Estimated by a model fitted to DFT

## tetragonal Ni2B(101) on top of tetragonal V3B2(110)
ML-r²SCAN+rVV10 results
work per unit area to separate the interface into two free surfaces: 5.17 J/m2